Estimates, from a fitted model

# ML-estimated thermal conductivity [W/(m K)]; ML-estimated modulus of compression [GPa]; ML-estimated heat of formation [eV/atom]
Gd0.98Cr0.02VO4: 8.0 124 -3.15
NiSb₃: 21.3 88 -0.17
I₄Os: 1.04 14.8 -0.05
SnCrTe₃: 1.20 33.2 -0.31
Pt0.9Rh0.1: 52 271 0.02
RuCeSe₂O: 1.66 94 -1.70
CeGeNO₂: 4.12 113 -2.30
MnEr₆Se₂: 1.42 66 -0.89
SMoO₅: 3.30 22.2 -1.60
SnAg₂MgSe₄: 0.67 44.1 -0.56
PtGdGe₂: 12.0 116 -0.89
BeLiBAs₂: 11.2 59 -0.28
HgBr₁.₉Cl₀.₁: 0.438 14.2 -0.60
Pt₂HgInLiSe₅: 1.10 47.3 -0.56
Mg₂Si₀.₈₈Ge₀.₁₂: 4.52 55 -0.24
Ag₃NbS₂.₀₄Se₁.₉₆: 0.82 25.8 -0.50
Al₃Sc₄GdO₁₂: 3.81 198 -3.78
TiSbPd: 3.09 113 -0.64
Te₂GeCu₂Se₆Hg₄: 0.57 49.7 -0.25
BiZnK: 2.11 26.3 -0.36
Cd₀.₄Zn₀.₆Se: 3.10 59 -0.80
CeAg₉Te₆: 0.304 49.5 -0.37
CoRbGe₂O₆: 2.62 88 -1.86
Sc0.83Yb0.17BO3: 8.7 163 -3.37
Ag₃AlSe₃: 0.294 42.8 -0.46
La3MnSb5: 6.9 65 -1.03
AsI₄F₉: 0.89 14.7 -1.40
FeH₄Se₃: 2.89 17.3 -0.20
K₀.₄Na₀.₆As₁₅: 1.82 27.5 -0.04
Bi₄Cu₁₂S₁₃: 0.54 43.5 -0.32
FeEr₂O₃.₉₄S₀.₀₆: 2.84 147 -3.21
TeSe₂ [#164]: 1.55 22.1 -0.02